BiHfTaO₆ in No. 60
functional: ML-r²SCAN
cV(298 K): 0.26 J/g·K